Estimated by a model fitted to DFT

formula; method; remark; result
Fm-3m Ir(110) on R-3c Fe2O3(01-12); estimated r²SCAN+rVV10; this method failed a lab check: work of separation; interface separation energy 2.25 J m⁻²
hexagonal Ta5N6(0001)/cubic PrH2(111) stack; estimated r²SCAN+rVV10; -; interface separation energy 1.72 J m⁻²
cubic perovskite RbCaF3(110)/cubic Cu3TaSe4(110) stack; estimated r²SCAN+rVV10; -; interface separation energy 0.58 J m⁻²
trigonal Ti3O(10-11)/orthorhombic CoB(001) stack; estimated r²SCAN+rVV10; -; interface separation energy 5.28 J m⁻²
P63/mmc Zr2InN(10-10) on Im-3m Ta(110); estimated r²SCAN+rVV10; -; interface separation energy 2.13 J m⁻²
cubic ScAl3(110)/tetragonal HgI2(001) stack; estimated r²SCAN+rVV10; this method failed a lab check: work of separation; interface separation energy 1.42 J m⁻²
hexagonal VB2(10-12)/L12 ThRh3(100) stack; estimated r²SCAN+rVV10; -; interface separation energy 5.8 J m⁻²
fluorite-type PtIn2(111)/α-V3S(110) stack; estimated r²SCAN+rVV10; -; interface separation energy 1.94 J m⁻²
α-cristobalite-type SiO2(001) covered by Au(111); estimated r²SCAN+rVV10; this method failed a lab check: a work of adhesion's change between two substrates; work of interfacial separation per unit area 0.98 J m⁻²
tetragonal Nb4O5(100)/hexagonal Pd2Ge(10-10) stack; estimated r²SCAN+rVV10; -; interface separation energy 3.2 J m⁻²
I41/amd Mg2NF(001) on P63/mmc Al5C3N(0001); estimated r²SCAN+rVV10; -; interface separation energy 1.18 J m⁻²
R32 Ni3S2(10-11) on I4/mmm Ba4As2O(001); estimated r²SCAN+rVV10; this method failed a lab check: work of separation; interface separation energy 0.87 J m⁻²